Predictions of a model fitted to DFT for possibly hypothetical materials (not calculations):

amorphous Cr39Ti39Co22 oxide; ML-r²SCAN+rVV10 (remark: a learned potential made the glass); E_form -2.48 eV/atom
amorphous iron-antimony-carbon (9 at.% Fe, 36 at.% Sb and 55 at.% C); ML-r²SCAN+rVV10 (remark: a learned potential made the glass); E_form 0.18 eV/atom
amorphous GeAs₃Se₆; ML-r²SCAN+rVV10 (remark: a learned potential made the glass); E_form -0.08 eV/atom
amorphous Ge15La6Se79; ML-r²SCAN+rVV10 (remark: a learned potential made the glass); E_form -0.21 eV/atom
amorphous Pb₂₉.₁Bi₇.₉Zn₅.₅Si₃.₇O₅₃.₈; ML-r²SCAN+rVV10 (remark: a learned potential made the glass); E_form -1.49 eV/atom
amorphous Ga14Sn5Ge63S18; ML-r²SCAN+rVV10 (remark: a learned potential made the glass); E_form -0.04 eV/atom
amorphous Co60B24Nb16; ML-r2SCAN (remark: a learned potential made the glass); E_form -0.06 eV/atom
amorphous Al11Zn18S65Ag6; ML-r²SCAN+rVV10 (remark: a learned potential made the glass); E_form -0.51 eV/atom
amorphous Ca₂₄.₉B₁₂.₂Zr₆.₆O₅₆.₃; ML-r²SCAN+rVV10 (remark: a learned potential made the glass); E_form -3.18 eV/atom
amorphous germanium-antimony-selenium (20 at.% Ge, 42 at.% Sb and 38 at.% Se); ML-r²SCAN+rVV10 (remark: a learned potential made the glass); E_form -0.04 eV/atom
amorphous Ta₂₄.₈Zr₄.₄O₇₀.₈; ML-r²SCAN+rVV10 (remark: a learned potential made the glass); E_form -3.11 eV/atom
amorphous niobium-cobalt-tantalum (61 at.% Nb, 24 at.% Co and 15 at.% Ta); ML-r2SCAN (remark: a learned potential made the glass); E_form 0.12 eV/atom
amorphous Ge10Se87Te3; ML-r²SCAN+rVV10 (remark: a learned potential made the glass); E_form 0.01 eV/atom
amorphous Ge₁₆.₂Ba₁₅.₄Si₆.₉O₆₁.₅; ML-r²SCAN+rVV10 (remark: a learned potential made the glass); E_form -2.59 eV/atom
amorphous Si₃₀.₃Y₆.₇O₄₇.₉N₁₅.₁; ML-r²SCAN+rVV10 (remark: a learned potential made the glass); E_form -2.61 eV/atom
amorphous Sb34Sn6Te60; ML-r²SCAN+rVV10 (remark: a learned potential made the glass); E_form -0.01 eV/atom
amorphous cobalt-nickel-boron (46 at.% Co, 44 at.% Ni and 10 at.% B); ML-r2SCAN (remark: a learned potential made the glass); E_form 0.07 eV/atom
amorphous iron-cobalt-boron (43 at.% Fe, 23 at.% Co and 34 at.% B); ML-r2SCAN (remark: a learned potential made the glass); E_form -0.04 eV/atom
amorphous indium-germanium-tellurium (26 at.% In, 7 at.% Ge and 67 at.% Te); ML-r²SCAN+rVV10 (remark: a learned potential made the glass); E_form -0.17 eV/atom
amorphous Hf89Ba6Zr5 oxynitride with 5% N; ML-r²SCAN+rVV10 (remark: a learned potential made the glass); E_form -3.61 eV/atom
amorphous Zr₂₈Y₄Ta₁.₇O₆₆.₃; ML-r²SCAN+rVV10 (remark: a learned potential made the glass); E_form -3.67 eV/atom
amorphous Al50B32Si13P5 oxide; ML-r²SCAN+rVV10 (remark: a learned potential made the glass); E_form -2.90 eV/atom
amorphous In46Ti35Zn15Sn4 oxide; ML-r²SCAN+rVV10 (remark: a learned potential made the glass); E_form -2.38 eV/atom
amorphous La₂₇.₅Ca₂₆.₄O₃.₂N₄₂.₉; ML-r²SCAN+rVV10 (remark: a learned potential made the glass); E_form -1.42 eV/atom